# Approximate values from a learned model for possibly hypothetical materials

[ML-DFT-r2SCAN] C1 S2 Sn1 Y3 (Immm): estimated electronic band gap = 0.00 eV